Output of a DFT surrogate (not first-principles results).

ML-r2SCAN+rVV10 with HSE06 band edges gives Pd(001) on LaInO3(001) (orthorhombic perovskite structure) an electron barrier of 2.1 eV. ML-r2SCAN+rVV10 with HSE06 band edges gives Sb(0001)/Hf-terminated SrHfO$_{3}$(101) (orthorhombic perovskite type) an electron barrier of 3.4 eV. ML-r2SCAN+rVV10 with HSE06 band edges predicts that CuAu(101)/LaInO$_{3}$(100) (orthorhombic perovskite type) has an electron barrier of 1.8 eV. ML-r2SCAN+rVV10 with HSE06 band edges predicts that AgMg(110) on La2SiO5(−101) (X1 oxyorthosilicate structure) has an electron barrier of 2.0 eV. ML-r2SCAN+rVV10 with HSE06 band edges gives Al$_{3}$Sc(111)/YF$_{3}$(010) (β-YF3 type) an electron barrier of 3.2 eV. ML-r2SCAN+rVV10 with HSE06 band edges gives TiAl(101)/SnO$_{2}$(110) (rutile type) an electron barrier of -0.5 eV. ML-r2SCAN+rVV10 with HSE06 band edges gives Tl(0001) on HfO2(210) (polar orthorhombic hafnia structure) an electron barrier of 2.3 eV. ML-r2SCAN+rVV10 with HSE06 band edges predicts that Fe(110) on Al2SiO5(001) (andalusite structure) has an electron barrier of 3.4 eV.